Surrogate-model predictions

compound; functional; work of separation [J/m²]
Cc Cu2GeS3(010) on Fm-3m BaF2(111); ML-predicted r2SCAN+rVV10; 0.6